None of the values below was calculated or measured; each is a machine-learned estimate of what the named method would yield. Some random noise has been added.

The relaxed interfacial work of separation for the W (110)-on-MoN (10-11) (δ-MoN structure) interface carrying nitrogen at a coverage of 1/4 ML (remark: this method has passed no lab check, and failed one on pairs that react), according to ML-estimated r²SCAN+rVV10, is about 4.1 J/m².
System: Sn (100) on OsB2 (210) (ruthenium diboride structure) with 1.7e14 atoms/cm² of nitrogen trapped beneath the film (remark: this method has passed no lab check, and failed one on pairs that react); functional: ML-estimated r²SCAN+rVV10; work of separation after relaxation: about 1.8 J/m².
Question: For the interface between Pd (001) and Sr-terminated SrSnO3 (010) (orthorhombic perovskite structure) containing a sheet density of 1.2e15 magnesium atoms per cm² (remark: this method failed a lab check: a work of adhesion's change between two substrates), what is the work of separation (relaxed separated slabs minus the joined interface, per unit area, with the impurity on its preferred side) in ML-estimated r²SCAN+rVV10? Answer: 1.4 J/m².
The ML-estimated r²SCAN prediction for the relaxed adhesion energy (work per area to split the interface, minimized over which surface keeps the impurity) of MoB2 (10-14) (rhombohedral MoB2 structure) covered first with a sheet density of 8.6e14 oxygen atoms per cm² and then with Be (0001) (remark: not checked against measurements) is about 0.7 J/m².
